Compound, Symmetry, Theory, Remark, Result
Y9Te2P7SeS21, Pnc2, ML-r2SCAN+rVV10, -, ΔHf -1.43 eV per atom
"Al0.375In0.625As/In0.375Al0.3125Ga0.3125As heterojunction, strained to InP (001)", -, ML-HSE06 + spin-orbit coupling, this method failed a lab check, conduction-band offset (second layer minus the first layer) -0.01 eV
SrCa3Sc4Te6S2, P4/mmm, ML-DFT (r2SCAN), -, incompressibility 56 GPa
AlN/In0.0625Al0.75Ga0.1875N on GaN(0001), -, ML-HSE06 + spin-orbit coupling, this method failed a lab check, conduction-band offset (second layer minus the first layer) -0.72 eV
monoclinic CuPt3Y4, Pm, ML-DFT (r2SCAN), -, plasma frequency ωp 3.48 eV
"Si–B–Zn–O glass (19.6 at.% Si, 15.6 at.% B, 1.1 at.% Zn and 63.7 at.% O)", -, ML-r2SCAN with HSE06's shift, a learned potential made the glass; this method failed a lab check, estimated Tauc-plot optical bandgap 7.58 eV
trigonal HfNiTeO6, P-31c, ML-r2SCAN+U, -, mh* 4.4 mₑ
tetragonal BeCd4Te5(1 2 0), I-4, ML-DFT (r2SCAN), -, surface energy σ 0.30 J m-2
amorphous P oxynitride with 30% N, -, ML-r2SCAN with HSE06's shift, a learned potential made the glass; this method failed a lab check, estimated Tauc-plot optical bandgap 5.81 eV
rhombohedral Ni18GaZn9Ge22, R-3m, ML-revTPSS, -, estimated VBM–CBM gap 0.00 eV
Hf2Ni on top of zinc sulfide (001), -, ML-r2SCAN with HSE06 band edges, this method failed a lab check, electron barrier height 1.02 eV
amorphous Al47Cu34Hf19 oxynitride with 34% N, -, ML-r2SCAN+rVV10, a learned potential made the glass, mass per unit volume 5.59 g/cm^3